Please note that all values here are machine-learned estimates of the indicated method's results, not actual calculations or measurements. Some random noise has been added.

The ML-predicted r2SCAN functional places the segregation energy (minimum dopant energy over interface sites minus its energy within the semiconductor) for an interface between rhodium dioxide and silicon (110) containing Te substituting for Si (remark: an idealized interface) at -3.7 eV.
When the calcium (111)/C-terminated tungsten carbide (0001) (tungsten carbide type) interface with 1.2e15 B atoms per square centimetre (remark: this method has passed no lab check, and failed one on pairs that react) is treated with ML-predicted r²SCAN+rVV10, the film-substrate work of separation (including relaxation, with the impurity remaining on the surface where it is more stable) is 1.8 J/m2.
Applied to the Na-Ag pair (Na_i–Ag_i) in Cu2O (Pn-3m), ML-predicted HSE06 gives the pairing energy (neutral pair from neutral constituents, positive if bound) as 1.6 eV.
Method: ML-predicted HSE06; property: binding energy of the complex (energy cost of separating the pair) for neutral pair from neutral constituents; structure: the scandium-boron pair (Sc_Ge–B_i) in zinc-blende Si0.5Ge0.5 (an ordered alloy); value: 4.22 eV.
When a Fe_Si-H_i pair in silicon-I is treated with ML-predicted HSE06, the binding energy of the complex (positive if bound) for neutral defects is 1.99 eV.
Evaluating the segregation energy per dopant atom for Sb at a site normally held by Si at the buried interface of rhodium silicide-covered SiGe (001) (remark: an idealized interface) with ML-predicted r2SCAN gives -0.6 eV.
Estimated cluster binding energy (isolated neutral vacancy and dopants minus the neutral cluster) for a complex of one vacancy and one Zn and one B on adjoining lattice sites in Si (ML-predicted HSE06): about 2.22 eV.
Turning to copper (111) deposited over a sheet density of 6.3e14 N atoms per cm² on lithium fluoride (110) (rock salt type) (remark: not checked against measurements), the ML-predicted r2SCAN interfacial work of separation amounts to about 0.0 J/m2.
For Ge on Hf's site next to interstitial Zn in HfSiO4 (I41/amd), ML-predicted HSE06 gives the pair binding energy (neutral pair from neutral constituents, energy cost of separating the pair) as 2.85 eV.
Evaluating the bulk-to-interface segregation energy for S at an interstitial site at the interface that silicon (001) forms with Zn$_{0.7}$Zr$_{0.3}$O$_{1.3}$ (remark: an idealized interface; a learned potential made the glass) with ML-predicted r2SCAN gives -1.6 eV.
The short answer is that the ML-predicted r²SCAN+rVV10 relaxed separation work (lower of the values for leaving the impurity on the film or on the substrate) for the niobium (110)/hafnium nitride (110) (rock salt type) interface after the addition of C at a coverage of 3/4 ML (remark: this method has passed no lab check, and failed one on pairs that react) is 3.60 J/m2.
When a defect pair of a substitutional Mn dopant and an interstitial Pt atom in elemental silicon-I is treated with ML-predicted HSE06, the complex binding energy (neutral pair from neutral constituents, positive if bound) is about 3.10 eV.
